Approximate values: calculated results with some random noise added.

We consider the Ge–vacancy pair moving on the Si sublattice in orthorhombic nickel monosilicide, for which the approximate r2SCAN max. ETS over solute jumps is about 0.7 eV.
The approximate r2SCAN prediction for the max. ETS over solute jumps of the Zn–vacancy pair moving on the Ag sublattice in fcc elemental silver is about 0.04 eV.
[approximate r2SCAN] The max. ETS over solute jumps for Sn migration by the vacancy mechanism in TiSi2 (Fddd, C54, on Ti's site, paired with a vacancy of Ti) is about 1.2 eV.
Within the approximate r2SCAN approximation, the max. ETS over solute jumps for the F–vacancy pair moving on the O sublattice in bixbyite scandium(III) oxide (charge state +1) (remark: At the highest saddle the closed shell isn't the lowest electronic state) takes the value 2.34 eV.
The value we adopt for the approximate HSE06 max. ETS over solute jumps of the F–vacancy pair moving on the O sublattice in monoclinic zirconium oxide (charge state +1) is about 2.36 eV.
The entry for the Co–vacancy pair moving on the Pt sublattice in fcc platinum (remark: In r2SCAN the guest polarises the host, so that the supercell has 24 Bohr magnetons at the lowest form, and 20 at the saddle; The program warned of saddle_point at the lowest form or on the highest hop, so an electronic state may not be the lowest) records the approximate r2SCAN max. ETS over solute jumps as about 1.10 eV.
The approximate r2SCAN data give the max. ETS over solute jumps for the Ta–vacancy pair moving on the Nb sublattice in bcc niobium metal as 1.0 eV.
Evaluating the max. ETS over solute jumps for Cr migration by the vacancy mechanism in Nb (Im-3m, bcc, on Nb's site, paired with a vacancy of Nb) with approximate r2SCAN gives about 0.63 eV.
The approximate r2SCAN data give the max. ETS over solute jumps for the N–vacancy pair moving on the O sublattice in rutile stannic oxide (charge state +1) as about 2.2 eV.
The approximate r2SCAN prediction for the max. ETS over solute jumps of vanadium migration by the vacancy mechanism in TiN (Fm-3m, rock-salt, on Ti's site, paired with a vacancy of Ti) is 3.25 eV.
The max. ETS over solute jumps that approximate HSE06 assigns to the Ga–vacancy pair moving on the Mg sublattice in rock salt magnesia (charge state -1) is about 2.0 eV.
In approximate r2SCAN, the max. ETS over solute jumps associated with the Nb–vacancy pair moving on the Rh sublattice in fcc metallic rhodium is about 1.28 eV.
In this work, the max. ETS over solute jumps for the Mg–vacancy pair moving on the Ir sublattice in fcc iridium at the approximate r2SCAN level is 0.91 eV.
The entry for Al migration by the vacancy mechanism in SiC (P63mc, 4H, on Si's site, paired with a vacancy of Si, charge -1, unpaired electrons: 2) records the approximate HSE06 max. ETS over solute jumps as about 4.73 eV.
For the W–vacancy pair moving on the Ti sublattice in rock salt titanium mononitride, the max. ETS over solute jumps expected from approximate r2SCAN is about 4.59 eV.
The max. ETS over solute jumps that approximate r2SCAN assigns to the O–vacancy pair moving on the S sublattice in bulk 2H-molybdenum(IV) sulfide (charge state 0) (remark: At the highest saddle the closed shell isn't the lowest electronic state; If the spin changes on the way, to 2 unpaired electrons, the barrier in r2SCAN could be as low as 2.74 eV; If the spin changes on the way, to 2 unpaired electrons, the barrier in HSE06 could be as low as 2.54 eV) is 3.11 eV.
For the C–vacancy pair moving on the O sublattice in tetragonal strontium titanium oxide (charge state 0), the approximate HSE06 max. ETS over solute jumps is about 2.4 eV.
Q: What is the approximate HSE06 max. ETS over solute jumps for the Li–vacancy pair moving on the Be sublattice in wurtzite beryllia (charge state -3) (remark: The guest and the vacancy have formal charges of one sign, so they may repel, and be kept together only by the definition)? A: 0.2 eV.
